# Values estimated by a neural network (not calculations)

La3AlCrTe7 (P1) | ML-r²SCAN+rVV10 (remark: without LO-TO splitting) | highest-frequency Γ mode without LO–TO splitting 320 1/cm
rhombohedral RhSbO₃ (R3m, no. 160) | ML-r²SCAN (remark: without LO-TO splitting) | highest-frequency Γ mode without LO–TO splitting 650 1/cm